Estimates from a network trained on simulations for known or invented materials.

Pt4Zr3Sb4 (space group Cm) was studied in ML-r²SCAN, where its modulus of rigidity (G) equals 52 GPa.
The (110) face of GaY3O (space group Pm-3m) was studied in ML-r²SCAN, where its surface energy σ equals 1.17 J m⁻².
Manganese dissolved at low concentration in body-centered cubic phosphorus was studied in ML-r²SCAN, where its dissolution energy from the elemental solute equals -0.89 eV.
a-Al34.9Ca2.8Ge2.4O59.9 was studied in ML-r²SCAN+rVV10 (remark: a learned potential made the glass), where its elastic modulus (E) equals 145 GPa.
Within ML-r²SCAN, a-GaGeTe (atomic ratio Ga:Ge:Te = 16:19:65) (remark: a learned potential made the glass) is found to have an ε_s of 22.5.
Within ML-r²SCAN, strontium magnesium disilicate (Sr2MgSi2O7) (space group P2_1/c) is found to have a m_h of 6.9 m_e.
Within ML-HSE06 + spin-orbit coupling, the InP/In0.375Ga0.625As0.125P0.875 heterojunction (substrate: AlAs(001)) (remark: this method failed a lab check) is found to have a band offset VBM(InP) − VBM(In0.375Ga0.625As0.125P0.875) of 0.06 eV.
cubic RuTe2 (110) covered by monoclinic Sb2AsS2 (20-1) was studied in ML-r²SCAN+rVV10 with HSE06 band edges, where its band offset VBM(Sb2AsS2) − VBM(RuTe2) equals 0.81 eV.
the Zn0.125Cd0.625Mg0.25Te/GaP heterojunction (substrate: GaP(001)) was studied in ML-HSE06 + spin-orbit coupling (remark: this method failed a lab check), where its band offset VBM(Zn0.125Cd0.625Mg0.25Te) − VBM(GaP) equals 0.93 eV.
Diffusion of interstitial Se in Mg4PoSe3 (space group C2/m) (path: the easiest) was studied in ML-r²SCAN+rVV10 on a learned potential's paths, where its migration barrier E_m equals 0.43 eV.
Within ML-r²SCAN, Rb2NaSm3S6 (space group R-3m) is found to have a total (electronic + ionic) dielectric constant of 12.2.
Within ML-r²SCAN, the (10-11) face of Mg2RaSb2 (space group P-3m1) is found to have a VBM depth below vacuum of 3.81 eV.